These calculated values have been blurred a little, so none is exact

formula  space group  system  theory  remark  result
ZB InP  -  Zn in place of one In atom beside P replacing an In atom  approximate HSE06  -  CBM-referenced depth of ε(0/-1) 0.41 eV
wurtzite AlN  -  first-neighbour pair formed by a vacancy left by a missing N atom and the Hf-on-Al substitution  approximate HSE06  Hf_Al–v_N(+4) may not be converged; at or just beyond a band edge in HSE06  +4/+3 thermodynamic level below the CBM 5.73 eV
4H-SiC  -  C_Si-H_i pair  approximate HSE06  -  transition level below conduction band (+1/0) 1.62 eV
crystalline InGaZnO4, with Ga and Zn ordered in rows  -  F interstitial beside Al in place of one Ga atom  approximate HSE06  Al_Ga–F_i(+1) can rearrange into a lower defect; Al_Ga–F_i can rearrange into a lower defect  +2/+1 level below the conduction band minimum 2.73 eV
monoclinic HfO2  -  niobium atom occupying a hafnium site paired with silicon at a hafnium site  approximate HSE06  -  energy of the -1/-2 transition below the conduction band bottom 0.78 eV
zinc-blende GaAs  F-43m  nearest-neighbour configuration of In on the Ga sublattice and the Si-on-As substitution  approximate HSE06  In_Ga–Si_As(0) may not be converged  CBM-referenced depth of ε(0/-1) 1.6 eV
quartz (SiO2)  P3221  gallium in place of one silicon atom next to hafnium on the silicon site  approximate HSE06  Ga_Si–Hf_Si(+1) has rearranged away from the named sites; Ga_Si–Hf_Si(0) has rearranged away from the named sites; the host may rearrange around Ga_Si–Hf_Si(+1)  transition level below conduction band (+1/0) 7.31 eV
sapphire (Al2O3)  -  Zr-on-Al substitution adjacent to Cl substituting for O  approximate HSE06  -  E_C − ε(+2/+1) 2.56 eV
rutile TiO2  -  single Mg atom replacing Ti next to one Al atom in place of a host Ti atom  approximate HSE06  sensitive to the host's soft mode  CBM-referenced depth of ε(0/-3) 2.68 eV
cubic diamond (C)  -  complex of the C vacancy and a missing C atom  approximate HSE06  -  charge transition level (0/-1) below the conduction band minimum 3.07 eV
diamond cubic Si  -  S_Si-Se_Si complex  approximate HSE06  -  CBM-referenced depth of ε(+1/0) 0.37 eV
wurtzite GaN  -  Cd on the Ga sublattice next to a single Sn atom replacing Ga  approximate HSE06  -  +1/0 thermodynamic level below the CBM 3.12 eV
β-Ga2O3  -  extra, interstitial H atom  approximate HSE06  at or just beyond a band edge in HSE06  depth of the +1/-1 level below the CBM -0.33 eV
h-BN  P63/mmc  O on N's site next to O on N's site  approximate HSE06  -  transition level below conduction band (+1/0) 1.9 eV
zinc-blende ZnTe  -  1NN complex of the V_Zn defect with the H interstitial  approximate HSE06  -  distance of the 0/-1 level below the conduction band 2.39 eV